crystal, theory, remark, work of interfacial separation [J/m^2]
cubic ZrN(100)/tetragonal Rb2HgO2(001) junction, ML-r2SCAN+rVV10, this method failed a lab check, 0.69
monoclinic CaTiSiO5(100)/hexagonal Ru7B3(0001) junction, ML-r2SCAN+rVV10, this method failed a lab check, 1.55
face-centered cubic Pt(100)/orthorhombic YGe(001) junction, ML-r2SCAN+rVV10, this method failed a lab check, 4.23
trigonal ZrS2(0001)/cubic CsPbCl3(100) junction, ML-r2SCAN+rVV10, this method failed a lab check, 0.25
cubic InP(110)/orthorhombic SrHfO3(010) junction, ML-r2SCAN+rVV10, this method failed a lab check, 0.79
fcc Cu(111)/B2 NdCd(111) junction, ML-r2SCAN+rVV10, this method failed a lab check, 2.41
Ima2 Ba2In2O5(100) on P-43m Cu3TaTe4(110), ML-r2SCAN+rVV10, this method failed a lab check, 1.40
tetragonal Zr3Te(110)/orthorhombic Cu2CdGeS4(110) junction, ML-r2SCAN+rVV10, this method failed a lab check, 3.14
Fm-3m Ag(111) on Pm-3m ScF3(110), ML-r2SCAN+rVV10, this method failed a lab check, 0.37
"R-3m RbSmSe2(10-14) on I-42d CuGaS2(110), fit 2", ML-r2SCAN+rVV10, this method failed a lab check, 0.51
I4/mmm WSi2(101) on R-3m Ga6As(01-12), ML-r2SCAN+rVV10, this method failed a lab check, 1.97
hexagonal Zn(0001)/hexagonal InGaO3(11-20) junction, ML-r2SCAN+rVV10, this method failed a lab check, 1.12